Estimated by a model fitted to DFT

compound	theory	remark	work of separation [J/m^2]
CuS(0001)/Mg2Sn(111) interface	ML-estimated r2SCAN+rVV10	this method failed a lab check: work of separation	1.2
NbSe3(001)/Cs2PbCl6(100) interface	ML-estimated r2SCAN+rVV10	this method failed a lab check: work of separation	0.2
Ni2Si(001)/Si(100) interface	ML-estimated r2SCAN+rVV10	this method failed a lab check: work of separation	3.1
In(101)/FeAl6(001) interface	ML-estimated r2SCAN+rVV10	-	1.6